Output of a DFT surrogate.

[ML-HSE06] CsTl2PdF11 in R3m: electronic permittivity = 2.6
[ML-r²SCAN+rVV10] hexagonal Zr(0001)/trigonal Ag2BaS2(0001) stack (remark: this method failed a lab check): work of separation = 2.3 J/m²
[ML-r²SCAN+rVV10] Hf3VTe8 in Pnma: formation energy = -0.8 eV/atom
[ML-LDA] YNb4Al (321) surface in I4/mmm: work function = 3.8 eV
[ML-r2SCAN] SiAlTaTiON glass (17 at.% Si, 12.7 at.% Al, 4.2 at.% Ta, 1.4 at.% Ti, 60.7 at.% O and 3.9 at.% N) (remark: a learned potential made the glass): formation energy = -2.9 eV/atom
[ML-r²SCAN+rVV10] Al2Cr4Se6S3 in C2/c: mean electron effective mass = 1.4 m_e
[ML-r2SCAN] C3Al2 (20-25) surface in R-3m: surface energy = 1.1 J/m2
[ML-r²SCAN+rVV10] AlCaBON glass (31.8 at.% Al, 11.9 at.% Ca, 3.8 at.% B, 27.3 at.% O and 25.2 at.% N) (remark: a learned potential made the glass): density = 2.9 g/cm³
[ML-r2SCAN] Hf solute in Ru at 650 K: free energy of segregation to grain boundaries = -0.5 eV
[ML-r2SCAN] BeCu/AlSb(001) Schottky contact: interface energy = 1.3 J/m²
[ML-r2SCAN] NbC/c-BN(110) Schottky contact: interface energy = 3.5 J/m²
[ML-r²SCAN+rVV10] silver bismuth selenide in R-3m: mean electron effective mass = 0.19 m_e